Estimates for ideal, clean interfaces

Compound, Method, W_sep [J m⁻²]
trigonal MgI2(01-11) deposited on orthorhombic TlF(001), ML-estimated r2SCAN+rVV10, 0.39
P-62m Pt2Ge(10-10) on Pnma MoGe2(101), ML-estimated r2SCAN+rVV10, 3.26